Estimates for ideal, clean interfaces

Calculations on Sb$_{2}$AsS$_{2}$(20-1) deposited on LiCl(100) with estimated r²SCAN+rVV10 yield a work per unit area to separate the interface into two free surfaces of 0.3 J m⁻². Calculations on Hf$_{5}$Si$_{3}$(10-10) deposited on Ni(100) with estimated r²SCAN+rVV10 yield a work per unit area to separate the interface into two free surfaces of 4.92 J m⁻². With estimated r²SCAN+rVV10, we obtain for Ag(100) deposited on HfB$_{12}$(100) a work per unit area to separate the interface into two free surfaces of 2.12 J m⁻². With estimated r²SCAN+rVV10, we obtain for P63/mmc BaAgP(10-10) on I4/mmm Sr2TiO4(001) a work per unit area to separate the interface into two free surfaces of 0.6 J m⁻². Calculations on ZrB$_{12}$(100) deposited on Cu$_{3}$Ge(001) with estimated r²SCAN+rVV10 yield a work per unit area to separate the interface into two free surfaces of 2.57 J m⁻². Calculations on NdS(100) deposited on PtCoO$_{2}$(01-12) with estimated r²SCAN+rVV10 yield a work per unit area to separate the interface into two free surfaces of 2.29 J m⁻². Calculations on Pt(110) deposited on VRh$_{3}$(100) with estimated r²SCAN+rVV10 yield a work per unit area to separate the interface into two free surfaces of 5.65 J m⁻². Calculations on ZrRu(111) deposited on Er(0001) with estimated r²SCAN+rVV10 yield a work per unit area to separate the interface into two free surfaces of 3.83 J m⁻². Calculations on P213 CoSi(100) on I4/mmm Ba3In2O6(001) with estimated r²SCAN+rVV10 (remark: this method failed a lab check: work of separation) yield a work per unit area to separate the interface into two free surfaces of 1.83 J m⁻². Calculations on Zr$_{9}$S$_{2}$(001) deposited on NaF(100) with estimated r²SCAN+rVV10 (remark: this method failed a lab check: work of separation) yield a work per unit area to separate the interface into two free surfaces of 0.75 J m⁻². With estimated r²SCAN+rVV10, we obtain for V$_{6}$Si$_{5}$(011) deposited on HfSi$_{2}$(021) a work per unit area to separate the interface into two free surfaces of 2.83 J m⁻². With estimated r²SCAN+rVV10, we obtain for AuSn(0001) deposited on Nb$_{3}$Au(100) a work per unit area to separate the interface into two free surfaces of 3.37 J m⁻². Calculations on Nb(110) deposited on Mo$_{2}$N(101) with estimated r²SCAN+rVV10 yield a work per unit area to separate the interface into two free surfaces of 4.73 J m⁻². Calculations on CrO$_{2}$(101) deposited on LaMg$_{3}$(111) with estimated r²SCAN+rVV10 yield a work per unit area to separate the interface into two free surfaces of 4.01 J m⁻². Calculations on HfIr$_{3}$(110) deposited on Bi$_{2}$SiO$_{5}$(100) with estimated r²SCAN+rVV10 (remark: this method failed a lab check: work of separation) yield a work per unit area to separate the interface into two free surfaces of 3.44 J m⁻². With estimated r²SCAN+rVV10, we obtain for P4/mmm K2PdCl4(100) on R-3m NaYS2(0001) a work per unit area to separate the interface into two free surfaces of 0.72 J m⁻². Calculations on Mg(0001) on Nb2O5(110) (B-type pentoxide structure) with estimated r²SCAN+rVV10 (remark: this method failed a lab check: a work of adhesion's change between two substrates) yield a reversible work per unit area to separate the interface into two free surfaces of 1.48 J m⁻². Calculations on the V(110)/Ti-ended TiB$_{2}$(0001) interface with estimated r²SCAN+rVV10 (remark: this method has passed no lab check, and failed one on pairs that react) yield a reversible work per unit area to separate the interface into two free surfaces of 4.86 J m⁻². With estimated r²SCAN+rVV10, we obtain for PaAs$_{2}$(001) deposited on WB(112) a work per unit area to separate the interface into two free surfaces of 2.23 J m⁻². With estimated r²SCAN+rVV10, we obtain for Bi(0001) deposited on Ru$_{2}$Si(001) a work per unit area to separate the interface into two free surfaces of 1.78 J m⁻². With estimated r²SCAN+rVV10, we obtain for PtTe$_{2}$(0001) deposited on Y$_{4}$C$_{5}$(010) a work per unit area to separate the interface into two free surfaces of 1.58 J m⁻². Calculations on AuZn(111) deposited on Sb$_{2}$Te(0001) with estimated r²SCAN+rVV10 yield a work per unit area to separate the interface into two free surfaces of 1.03 J m⁻². With estimated r²SCAN+rVV10, we obtain for Pt(111) deposited on Ti$_{2}$InN(0001) a work per unit area to separate the interface into two free surfaces of 6.18 J m⁻². With estimated r²SCAN+rVV10, we obtain for Pm-3m TiRu(110) on Imma MgB7(011) (remark: this method failed a lab check: work of separation) a work per unit area to separate the interface into two free surfaces of 4.69 J m⁻². Calculations on SrBi$_{2}$Ta$_{2}$O$_{9}$(100) deposited on SrSb$_{2}$O$_{6}$(10-12) with estimated r²SCAN+rVV10 yield a work per unit area to separate the interface into two free surfaces of 1.73 J m⁻². With estimated r²SCAN+rVV10, we obtain for hexagonal YSi$_{2}$(10-11) deposited on K$_{2}$PtS$_{2}$(011) (remark: this method failed a lab check: work of separation) a work per unit area to separate the interface into two free surfaces of 0.42 J m⁻². With estimated r²SCAN+rVV10, we obtain for RuAl(100) deposited on RuO$_{2}$(110) a work per unit area to separate the interface into two free surfaces of 3.3 J m⁻². With estimated r²SCAN+rVV10, we obtain for P3121 Se(10-10) on P21/c HfO2(10-1) a work per unit area to separate the interface into two free surfaces of 0.5 J m⁻². With estimated r²SCAN+rVV10, we obtain for PrCd(110) deposited on Pd(100) a work per unit area to separate the interface into two free surfaces of 3.99 J m⁻². With estimated r²SCAN+rVV10, we obtain for NiAl(110) on ZnTiO3(0001) (ilmenite structure) (remark: this method failed a lab check: a work of adhesion's change between two substrates) a reversible work per unit area to separate the interface into two free surfaces of 1.21 J m⁻². Calculations on LaGa$_{2}$(10-11) deposited on SrCuAs(0001) with estimated r²SCAN+rVV10 (remark: this method failed a lab check: work of separation) yield a work per unit area to separate the interface into two free surfaces of 0.79 J m⁻². Calculations on Ir(100) deposited on SrNbO$_{3}$(010) with estimated r²SCAN+rVV10 yield a work per unit area to separate the interface into two free surfaces of 3.34 J m⁻².